Properties predicted by machine learning for real and hypothetical materials.

[ML-HSE] (2-1-11)-oriented Mg3Mo2H18 surface [P-3, #147], from the bulk band edges: E_vac − E_VBM = 7.6 eV
[ML-r²SCAN+U] (110)-oriented CaMg2NiF8 surface [Cmmm, #65], from the bulk band edges: E_vac − E_VBM = 8.2 eV